Estimates, from a fitted model

Each compound, then its ML-estimated maximum zone-centre phonon frequency [cm⁻¹]
BaTcO3, 630
FePb₂ (#58), 150
Br₆K₂Ru, 240
BaZr(CO₃)₃, 1600
MnTe2Au, 180
Ba1.6Ca0.4CoWO6, 830
ZnSe₂Cl (#14), 300
ScGaTeO6, 760
DyAl3(LaTe3)4, 290
VCs(PS₃)₂ (#5), 640
K₂NaGa₀.₉₈Cr₀.₀₂F₆, 550
KPdC₂, 2100
Li₂CuSiO₄, 990
Eu₂Mn₂O₇, 660
CuAl₂S₄, 450
Dy(HSe)₃, 2100
K₃LaBr₆, 180
RbIn₃Se₅, 250
CsPbI₂.₂₁Br₀.₇₉, 120
CsMgF₃, 460
Mn3Nb2Ge3SnO15, 880
In₀.₉₂Ga₀.₀₈As, 240
LiK2As, 440
YbGe₂, 220
Rb₂AlGa₂Ag₈H₁₉, 2000
YbBi2S4Cl, 320
Sc₄Si₃, 390
RbMnCO₃F, 1400
Sm₀.₉₂La₀.₀₈PO₄, 1100
Li₃O₈Ta, 880
CaIr₀.₈Rh₀.₂O₃, 680
LuMnPO, 530